All values below are estimates from a machine-learned model of what the named method would give, not calculations or measurements. Some random noise has been added.

Turning to Na on SiGe(110) with Zn on a host lattice site at the interface (remark: an idealized interface), the ML-predicted r2SCAN minimum segregation energy (interface minus semiconductor interior, at the most favourable site) amounts to -0.92 eV.
Going by ML-predicted r2SCAN, the segregation energy per dopant atom for the CuSe2/Si(001) heterointerface hosting an extra Ta atom between lattice sites (remark: an idealized interface) should be -2.6 eV.
The ML-predicted r2SCAN number for the best-site segregation energy of the Ru_i defect at an interface site in the PtSn (relaxed from COD 1539840)/Si(110) stack (remark: an idealized interface) is -1.9 eV.
The interfacial segregation energy obtained with ML-predicted r2SCAN for the W interstitial at the junction of Au2Ga and Si(110) (remark: an idealized interface) is -1.37 eV.
The short answer is that the ML-predicted r2SCAN interfacial dopant segregation energy for the Fe interstitial at the interface that Si(110) forms with Nb (remark: an idealized interface) is about -2.6 eV.
The segregation energy per atom (most stable interface position minus a position inside the semiconductor) obtained with ML-predicted r2SCAN for interstitial Cl at the junction of PdH and Ge(110) (remark: an idealized interface) is about -3.2 eV.
The ML-predicted r2SCAN number for the segregation energy (final minus initial energy as the dopant leaves the semiconductor interior for the best interface site) of Ru at an interstitial site sitting between the V3Si film and the Si(110) surface (remark: an idealized interface) is -2.3 eV.
ML-predicted r2SCAN best-site segregation energy for the B_i defect at an interface site in the CaSi/Ge(001) stack (remark: an idealized interface): -3.67 eV.
